Estimates, from a fitted model

Columns: ML-estimated Debye θ [K]; ML-estimated formation enthalpy [eV/at.]; ML-estimated linear thermal expansivity [10⁻⁶ K⁻¹]
TiAs2Fe4 is 340 -0.38 13.4
BaCrNiAs2 is 270 -0.72 13.5
NiLi2Ge is 380 -0.42 20.5
Mn23Zr6 is 400 -0.18 14.7
NbNiCoSi is 360 -0.54 10.3
Au9Pt2Mn is 170 -0.07 14.4
NiCa2TeO6 is 490 -2.27 11.2
Li2BaGeO4 is 420 -2.53 14.4
Hf0.85Mo0.15 is 210 -0.06 6.6
TaGeRu is 280 -0.46 8.7
Mg4Co3NdO12 is 620 -2.22 9.8
Mo2Zn2O7 is 360 -1.93 8.7
TiAlPd is 350 -0.70 12.1
Re4TbSi2 is 320 -0.45 7.5
Ru4Pr3Ge12 is 310 -0.57 12.1
Ce3P5 is 310 -1.36 12.0
Zn0.9Co0.1 is 320 -0.10 21.0
Nb(MnPb)6 is 200 0.03 19.9
BiZnK is 170 -0.36 25.8
Fe6Co6C is 430 -0.04 9.6
TbRhSb is 250 -1.05 12.1
NaCaP (P-62m) is 410 -1.00 20.1
C3Ag is 340 0.59 13.6
Ce6Nd3Si19Ni7 is 380 -0.80 12.0